In place of calculations or measurements, all entries below give a machine-learned model's estimate of what the named method would yield. Some random noise has been added.

ML-predicted DFT-HSE06 predicts the pair binding energy (energy released on pairing) for neutral pair from neutral constituents for silver at the silicon position next to palladium at the silicon position in zinc-blende SiGe (modeled as an ordered alloy) to be 0.32 eV.
The total binding energy (energy released on assembling the neutral cluster from isolated neutral defects) that ML-predicted DFT-HSE06 assigns to a complex of one vacancy and one Sb and three Ga on adjoining lattice sites in α-germanium is about 3.0 eV.
Here the E_bind (neutral pair from neutral constituents, energy cost of separating the pair) for the (Zn_Ge + Cr_Ge) complex in germanium is given by ML-predicted DFT-HSE06 as -0.1 eV.
Result for a Li interstitial neighboring substitutional C in α-germanium, ML-predicted DFT-HSE06 level, binding energy (positive if they attract) (between neutral defects): 0.3 eV.
We report the ML-predicted DFT-HSE06 pairing energy (neutral pair from neutral constituents, positive if bound) for Re on Si's site next to interstitial Au in zinc-blende SiGe (F-43m, an ordered alloy) as 1.39 eV.
In the ML-predicted DFT-HSE06 description of a Ta atom occupying a Ge lattice site neighboring an As atom occupying a Ge lattice site in zincblende Si₀.₅Ge₀.₅ (No. 216, ordered alloy), the E_bind (neutral pair from neutral constituents, > 0 is attractive) is 0.6 eV.
Property: association energy for neutral defects (positive = bound); system: Mn_i–O_Ge in zinc-blende Si0.5Ge0.5 (alloy with ordered site occupancy); ML-predicted DFT-HSE06 value: 2.1 eV.
For a Ni substitutional on Si paired with a missing Ge atom in zinc blende SiGe (F-43m, chemically ordered alloy), ML-predicted DFT-HSE06 gives the binding energy E_b (isolated defects minus complex) for neutral defects as about 1.16 eV.
At the ML-predicted DFT-HSE06 level, the E_b (neutral pair from neutral constituents, positive if bound) for Zn on Si's site next to interstitial Li in diamond cubic Si (Fd-3m) is 1.7 eV.
For reference, the ML-predicted DFT-HSE06 binding energy of the added interstitial for the Ta_i defect attached to a vacancy whose nearest neighbours include one Ga in diamond-cubic germanium (remark: all defects neutral) is about 3.2 eV.
Result for the GeBi3V complex in Si-I, ML-predicted DFT-HSE06 level, total association energy (energy released when the vacancy and all dopants come together, all species neutral): about 5.8 eV.
Method: ML-predicted DFT-HSE06; property: binding energy of the added interstitial; structure: an extra boron atom between lattice sites held at a vacancy with four N on neighbouring lattice sites in Si (remark: all defects neutral); value: 3.2 eV.
For the binding energy (positive if they attract) (between neutral defects) for a complex of a scandium-for-germanium substitution and a selenium-for-silicon substitution in zinc-blende SiGe (F-43m, alloy with ordered site occupancy), the ML-predicted DFT-HSE06 value is 2.4 eV.
System: Si containing an interstitial tungsten atom attached to a dopant-vacancy complex of composition Zn2V; functional: ML-predicted DFT-HSE06; interstitial detachment energy (cost of moving the added interstitial far from the cluster, all species neutral): 2.4 eV.
